Predictions of a model fitted to DFT for materials that may not exist (not calculations)

- CeOSe (space group P4/nmm): ML-hybrid DFT (HSE06) electronic dielectric constant 13.5
- P4/mmm CuAu(001) on Fm-3m CdO(100): ML-r2SCAN+rVV10 (remark: this method failed a lab check) W_sep 1.87 J/m²
- amorphous silicon yttrium oxide (Si0.72Y0.28O1.86): ML-hybrid DFT (HSE06) (remark: a learned potential made the glass) estimated band gap (tail states included) 5.86 eV
- amorphous Cu-Te-Se (41 at.% Te and 15 at.% Se, balance Cu): ML-DFT (r2SCAN) (remark: a learned potential made the glass) static relative permittivity εr 21.4
- Y2RhMg8 (space group P4/mmm): ML-DFT (r2SCAN) plasma frequency 4.14 eV
- a-AlN–Si interface: ML-r2SCAN with hybrid band edges (remark: a learned potential made the glass; this method failed a lab check) conduction-band offset ΔEc (barrier for electrons) 0.88 eV
- amorphous titanium zirconium silicon yttrium oxide (Ti0.4Zr0.32Si0.18Y0.1O1.95): ML-DFT (r2SCAN) (remark: a learned potential made the glass) static relative permittivity εr 19.3
- cubic Xe(100)/cubic RbI(100) interface: ML-r2SCAN+rVV10 (remark: this method failed a lab check) W_sep 0.12 J/m²
- YIn3/Ge(100) stack: ML-DFT (r2SCAN) areal energy density of the interface 0.42 J/m²
- LaPd2PtSi (lanthanum palladium platinum silicide) (space group No. 107): ML-DFT (r2SCAN) modulus of rigidity (G) 44.2 GPa
- Y6Mg12AlIn3Ni18 (space group No. 11): ML-DFT (r2SCAN) estimated E_gap 0.00 eV
- amorphous Si-Mg-O (cation ratio Si:Mg = 89:11): ML-r2SCAN with HSE06's shift (remark: a learned potential made the glass; this method failed a lab check) estimated band gap energy by the Tauc method 7.12 eV
- beta-W, isolated Co solute atom: ML-DFT (r2SCAN) solution energy relative to the elemental solute 0.76 eV
- 1L Bi2Te3 contacted by Re(10-10): ML-r2SCAN+rVV10 with HSE06 band edges (remark: this method failed a lab check) ΦBn -0.54 eV
- Ga2Zr5O13 (gallium zirconium oxide) (space group No. 10): ML-r2SCANh static relative permittivity 18.2
- 1L ZrNCl contacted by Cu(100): ML-r2SCAN+rVV10 unrelaxed interfacial cleavage energy 0.44 J/m²